{"formula": "ZnYAlSeS3", "sg": "P-1", "xc": "ML-r²SCAN", "highest LO frequency of the IR-active modes [cm-1]": 487}